Machine-learning estimates, not calculations

β-Ga2O3, As at a site normally held by Ga adjacent to one Mo atom in place of a host Ga atom by estimated HSE06 -> binding energy with the Fermi level at the host's own trapped hole's level -1.91 eV
diamond, nearest-neighbor pair of interstitial Na and a Sn atom occupying a C site by surrogate HSE06 -> stabilization energy of the pair in Sn_C(0) + Na_i(+1) + 2 e⁻ → Sn_C–Na_i(-1) 0.46 eV
Hf0.5Zr0.5O2 in hafnia's polar orthorhombic form, with Hf and Zr in alternate (001) planes, Hf on O's site next to S on O's site by surrogate HSE06 -> binding energy of the -3 complex 0.68 eV
SiC, As_C–V_C pair [-1], 4H by ML-r2SCAN -> rate-limiting migration barrier 3.94 eV
Si2N2O [Cmc21], Mg on Si's site next to Mg on Si's site by ML-HSE06 -> complex binding energy for total charge -4 -2.31 eV
Si, complex formed by vanadium in an interstitial position and substitutional bismuth by estimated HSE06 -> binding energy (positive if they attract) (between neutral defects) 0.55 eV
wurtzite GaN, Ag in place of one Ga atom next to an extra, interstitial Li atom by surrogate HSE06 (remark: shallow levels aren't counted) -> transition level above valence band (+1/0) 0.42 eV
HfO2 [Pca21], Be_Hf-Mg_Hf complex by ML-predicted HSE06 (remark: shallow levels aren't counted) -> thermodynamic charge transition level (-1/-2) from the valence band 1.6 eV
diamond-cubic Ge [Fd-3m], Be-on-Ge substitution adjacent to the Sn-on-Ge substitution by ML-predicted HSE06 -> binding energy (positive if they attract) (between neutral defects) 0.01 eV
zinc-blende SiGe [F-43m], one H atom in an interstitial position in the first coordination shell of As substituting for Ge, an ordered alloy by ML-estimated HSE06 -> neutral binding energy 1.55 eV
bixbyite In2O3, +2 state of interstitially diffusing Ba by ML-predicted r2SCAN -> migration barrier 1.93 eV
CaF2 [Fm-3m], Ca-site Lu with an adjacent Ca vacancy in charge state -1, fluorite-type by estimated r2SCAN -> energy barrier for diffusion (excluding formation) 2.78 eV
HfSiO4 [I41/amd], Mg_Si-N_O complex by estimated HSE06 -> defect-pair binding energy for Mg_Si(0) + N_O(+1) → Mg_Si–N_O(+1) 3.23 eV
ZnTe [F-43m], titanium migration by the vacancy mechanism, zinc-blende, on Zn's site, paired with a vacancy of Zn, charge -2 by estimated r2SCAN -> hopping barrier for long-range diffusion 1.44 eV
θ-Al2O3, interstitial nitrogen beside scandium on the aluminum site by surrogate HSE06 -> binding energy (positive if they attract) (Sc_Al(0) + N_i(-1) → Sc_Al–N_i(-1)) 0.4 eV
molybdenite (MoS2) [P63/mmc], Cl on S's site next to F on S's site by ML-predicted HSE06 (remark: shallow levels aren't counted) -> location of ε(+2/+1) above the valence band edge 0.22 eV